Estimates from a network trained on simulations for materials that may not exist.

CdS0.8125Se0.1875/AlP on In0.375Al0.625As(001) by ML-HSE06+SOC (remark: this method failed a lab check) -> hole barrier from the first layer into the second layer -0.64 eV
interface of In₀.₀₆₂₅Al₀.₆₈₇₅Ga₀.₂₅As₀.₁₈₇₅Sb₀.₈₁₂₅ with Al₀.₅In₀.₅As on InAs(001) by ML-HSE06+SOC (remark: this method failed a lab check) -> hole barrier from the first layer into the second layer 0.38 eV
interface of Ga₀.₅₆₂₅In₀.₄₃₇₅As with GaSb₀.₂₅As₀.₇₅ on Hg₀.₁₈₇₅Mg₀.₈₁₂₅Se(001) by ML-HSE06+SOC (remark: this method failed a lab check) -> hole barrier from the first layer into the second layer -0.28 eV
interface of Ga₀.₈₁₂₅Al₀.₁₈₇₅As with In₀.₇₅Al₀.₂₅As₀.₀₆₂₅P₀.₉₃₇₅ on GaAs₀.₇₅Sb₀.₂₅(110) by ML-HSE06+SOC (remark: this method failed a lab check) -> hole barrier from the first layer into the second layer 0.48 eV